| Compound | Symmetry | System | Method | Remark | Result |
|---|---|---|---|---|---|
| Au₃In–ZnS (110) interface | - | - | ML-r2SCAN with HSE06 band edges | this method failed a lab check | electron barrier 1.68 eV |
| Ag (001) in contact with CaMoO₄ (112) (scheelite structure) | - | - | ML-r2SCAN+rVV10 with HSE06 band edges | - | electron barrier 0.63 eV |
| aluminum nitride (AlN) | P6₃mc, No. 186 | C dopant on a N site (C_N) | an ML model of the study of a defect (r2SCAN, against HSE06's band edges) | further charges may be stable | defect's formation energy in mid-gap, under the growth that favours it 1.36 eV |
| SrGaSn | P63/mmc | - | ML-r2SCAN | - | phonon-limited resistivity at 300 K 69 μΩ cm |